ML-r²SCAN+rVV10 with HSE06 band edges predicts that P42/mnm TaO2(100) on Pnma CaSnO3(001) (remark: this method failed a lab check) has an electron barrier of 0.15 eV.